Surrogate-model predictions

| Compound | Functional | Remark | Work of separation W_sep [J/m2] |
|---|---|---|---|
| GeTe(11-20) (R3m)/Sr2Nb2O7(010) (Cmc2_1) interface | ML-r2SCAN+rVV10 | - | 0.3 |
| V3B2(100) (P4/mbm)/TiSi2(001) (Cmcm) interface | ML-r2SCAN+rVV10 | - | 4.5 |
| ZrNi3(10-10) (P6_3/mmc)/LaSeF(10-10) (P6_3/mmc) interface | ML-r2SCAN+rVV10 | this method failed a lab check: work of separation | 1 |
| NiSb(10-10) (P6_3/mmc)/NiB(010) (Cmcm) interface | ML-r2SCAN+rVV10 | - | 1.4 |
| Co-terminated CoSi(111)/Ag(001) interface | ML-r2SCAN+rVV10 | this method has passed no lab check, and failed one on pairs that react | 2.2 |
| P4/mmm MnGa(001) on I4/mcm Hf2Si(211) | ML-r2SCAN+rVV10 | - | 3.8 |
| C2/m NbTe2(20-1) on P63/mmc Nb2GaC(0001) | ML-r2SCAN+rVV10 | - | 2.2 |
| Pt2Si(112) (I4/mmm)/TmAu(110) (Pm-3m) interface | ML-r2SCAN+rVV10 | - | 3.3 |
| Ge(100) (Fd-3m)/Sr2ZnN2(001) (I4/mmm) interface | ML-r2SCAN+rVV10 | - | 1.8 |
| RbErS2(10-11) (R-3m)/RaF2(111) (Fm-3m) interface | ML-r2SCAN+rVV10 | - | 0.7 |
| Y5Ge3(10-10) (P6_3/mcm)/Ni3P(110) (I-4) interface | ML-r2SCAN+rVV10 | - | 2.8 |
| Cmce Bi2TeO6(110) on P42/mnm MgH2(101) | ML-r2SCAN+rVV10 | - | 1.4 |
| HfSi2(001) (Cmcm)/PbCl2(001) (Pnma) interface | ML-r2SCAN+rVV10 | this method failed a lab check: work of separation | 0.9 |
| Ta2Ni(101) (I4/mcm)/HfC(100) (Fm-3m) interface | ML-r2SCAN+rVV10 | - | 3.5 |
| Pmn21 Cu3PSe4(010) on P63mc ZnS(10-10) [4H polytype] | ML-r2SCAN+rVV10 | - | 0.5 |
| P3121 GeO2(10-11) on P2/c ScNbO4(010) | ML-r2SCAN+rVV10 | - | 1.3 |
| Zr(0001) (P6_3/mmc)/Sb2Te3(0001) (R-3m) interface | ML-r2SCAN+rVV10 | this method failed a lab check: work of separation | 2 |
| Pm-3m BaNbO3(111) on P-3m1 Pd3P2S8(0001) | ML-r2SCAN+rVV10 | this method failed a lab check: work of separation | 0.7 |
| Lu(10-11) (P6_3/mmc)/Ti2GaN(0001) (P6_3/mmc) interface | ML-r2SCAN+rVV10 | - | 3.4 |
| P6/mmm MgB2(10-11) on P63/mmc Zr(10-11) | ML-r2SCAN+rVV10 | - | 3.6 |
| P63/mmc NiSb(10-10) on Fm-3m Li2Te(110) | ML-r2SCAN+rVV10 | this method failed a lab check: work of separation | 0.4 |
| Lu(10-10) (P6_3/mmc)/ScSi(111) (Cmcm) interface | ML-r2SCAN+rVV10 | - | 2.3 |
| Sb2Te(0001) (P-3m1)/Y5Si3(0001) (P6_3/mcm) interface | ML-r2SCAN+rVV10 | - | 2.3 |
| Co(110) (Fm-3m)/Ni2In3(10-10) (P-3m1) interface | ML-r2SCAN+rVV10 | - | 3 |
| Zr2InN(10-10) (P6_3/mmc)/TiTe2(0001) (P-3m1) interface | ML-r2SCAN+rVV10 | - | 1.1 |
| AlP(111)A (F-43m)/ZnS(111)A (F-43m) interface | ML-r2SCAN+rVV10 | - | 1.2 |
| Ni2Si(101) (Pnma)/Mo(110) (Im-3m) interface | ML-r2SCAN+rVV10 | - | 4.8 |
| SiS2(010) (Ibam)/LaCuO2(01-12) (R-3m) interface | ML-r2SCAN+rVV10 | - | 0.3 |
| InF3(01-12) (R-3c)/Xe(111) (Fm-3m) interface | ML-r2SCAN+rVV10 | - | 0.2 |
| Fm-3m PbSe(111) on P42/mnm GeO2(101) | ML-r2SCAN+rVV10 | - | 0.4 |
| Im-3m Cr(100) on P63/mmc Ta3AlC2(0001) | ML-r2SCAN+rVV10 | - | 3.8 |
| InPS4(100) (I-4)/PtF4(010) (Fdd2) interface | ML-r2SCAN+rVV10 | - | 1.1 |